Learned estimates of DFT results for materials that may not exist (not first-principles results)

Q: What does ML-r²SCAN with HSE06 band edges give for C on the S site in zinc aluminum sulfide in Fd-3m (remark: further charges may be stable)?
A: The (0/−) CTL above the VBM is 1.25 eV.

Q: What does ML-r²SCAN+rVV10 give for Ag5 B12 Li2 Na5 O24 in C2?
A: The ΔHf is -2.15 eV atom⁻¹.

Q: What does ML-r²SCAN give for a (210)-oriented Os1 Sn1 surface in P2₁3?
A: The electron work function is 4.56 eV.

Task: estimate the ML-r²SCAN+D3 result for melt-quenched amorphous S₄₇Ge₃₈Sb₁₅ (remark: a learned potential made the glass).
Answer: predicted electronic gap not counting tail states 1.47 eV

Task: estimate the ML-r²SCAN+U result for a neutral missing O atom in Mo2 Nb1 O10 Sr2 Ti1 in P2₁ (oxygen chemical potential at its upper limit).
Answer: defect formation energy 5.16 eV

Q: What does ML-HSE06 with spin-orbit coupling where it matters, over all directions give for Au1 Cd1 Ga1 S3 in Cm?
A: The CBM effective mass is 0.175 mₑ.

Q: What does ML-r²SCAN give for In in Ti at 600 K?
A: The free energy change per solute atom on segregation from the bulk to grain boundaries is -0.23 eV.

Task: estimate the ML model of a learned potential result for melt-quenched amorphous Ga₀.₅₈Al₀.₄₂O₀.₇₇N₀.₄₉.
Answer: specific mass 3.85 g/cm3

Task: estimate the ML-r²SCAN result for a (10-10)-oriented Ca1 F6 Ir1 surface in R-3 (from the bulk band edges).
Answer: ionization potential 7.06 eV

Q: What does ML-HSE06 give for BaCa2La3Bi6Pd8 in P-4m2?
A: The predicted band gap is 0.00 eV.

Task: estimate the ML-r²SCAN result for a (010)-oriented Co3 Ni1 Pd3 Rh1 Te16 surface in Pmmm.
Answer: electron work function 4.83 eV

Q: What does ML-r²SCAN+U give for Ba6Mn3GaOsF27 in R-3?
A: The hole mass is 35 mₑ.

Q: What does ML-HSEsol give for Ba2 S6 Y2 in Cmc2₁ (remark: without LO-TO splitting)?
A: The highest Γ-point phonon frequency is 412 cm⁻¹.

Task: estimate the ML-r²SCAN result for Li1 Na3 O6 Pt2 in C2/m.
Answer: hole mass 3.4 mₑ

Q: What does ML-r²SCAN give for Sb1 Sn4 Te2 in R-3m?
A: The bulk modulus B0 is 31.3 GPa.

Q: What does ML-r²SCAN with HSE06 band edges give for TaRh3 on GaN(000-1) (remark: this method failed a lab check)?
A: The n-type SBH is 1.17 eV.

Q: What does an ML model of the study of adsorption in HSE06 (starting from r²SCAN+rVV10's structures) give for a (10-14)-oriented Ga2 Se2 Zn1 surface in R-3m?
A: The HSE06 adsorption energy of CO is -0.16 eV.

Task: estimate the ML-r²SCAN+rVV10 result for P63/mmc Ti(0001) on P-31m PbSb2O6(11-20) (remark: this method failed a lab check).
Answer: ideal work of separation (W_sep) 5.85 J/m^2

Q: What does ML-HSE06 give for Al1 Mo1 O6 Sc2 in R3?
A: The predicted band gap is 3.47 eV.

Task: estimate the ML-DD-RSH-CAM result for a missing Zn atom in Ba1 Mg1 P2 Zn1 in Pnma (remark: further charges may be stable).
Answer: (0/−) CTL above the VBM 0.12 eV

Q: What does ML-r²SCAN and r²SCAN+rVV10 give for Ba2 Hf1 S4 in I4/mmm?
A: The ε_inf is 6.13.

Q: What does ML-r²SCAN+rVV10 with HSE06 band edges give for a cubic Ag(110)/tetragonal LaCuOS(102) Schottky contact (remark: this method failed a lab check)?
A: The n-type SBH is 1.73 eV.

Task: estimate the ML-r²SCAN+rVV10 result for a (100)-oriented protactinium(IV) chloride surface in I4₁/amd (from the bulk band edges).
Answer: ionization potential 6.06 eV

Q: What does ML-r²SCAN+rVV10 give for a (100)-oriented Br2 Cl1 I1 Ra2 surface in Pnma (from the bulk band edges)?
A: The ionization potential is 7.00 eV.

Q: What does ML-r²SCAN+rVV10 with HSE06 band edges give for Ir(001) deposited on Si₂N₂O(110)?
A: The n-type SBH is 4.44 eV.

Q: What does ML-HSE06 + SOC give for the InₓAl₁₋ₓP (x = 0.5625)–Ge heterointerface, (001) orientation, at the in-plane lattice constant of Si₀.₅Ge₀.₅ (remark: this method failed a lab check)?
A: The conduction band step from the first layer to the second layer is -0.02 eV.

Task: estimate the ML-r²SCAN result for a neutral missing Ru atom in Bi1 Pt1 Ru5 Zr3 in Pmma (ruthenium chemical potential at its upper limit).
Answer: defect formation energy 0.56 eV

Task: estimate the ML-r²SCAN result for disodium phosphite in P2₁/c.
Answer: isotopically pure average lattice thermal conductivity at 300 K (r2SCAN, BTE) 1.67 W m⁻¹ K⁻¹

Q: What does ML-r²SCAN+rVV10 give for a (010)-oriented Be6 C2 Mn2 N3 P3 surface in Pmn2₁?
A: The ionization potential is 4.45 eV.

Q: What does ML-r²SCAN give for La1 Na6 Sb3 in R-3m?
A: The shear modulus is 17.4 GPa.

Q: What does ML-r²SCAN give for Sc2SiSe in P4/nmm?
A: The shear modulus is 50 GPa.

Task: estimate the ML-r²SCAN result for the crystalline Ti₃MoC₄/amorphous ZrO₂ interface (remark: a learned potential made the glass).
Answer: unrelaxed interfacial separation energy per unit area 1.53 J/m^2